Estimated by a model fitted to DFT

* InGaZnO4 in P2/m, complex of substitutional P on the O site and the O interstitial at nearest-neighbour separation, an ordered alloy: ML-predicted HSE06 (remark: shallow levels aren't counted) energy of the +3/+1 transition above the valence band top 1.78 eV
* monoclinic HfO2, Sn_Hf substitution beside phosphorus substituting for oxygen: ML-estimated HSE06 (remark: shallow levels aren't counted) -1/-3 charge-state transition energy above the VBM 4.94 eV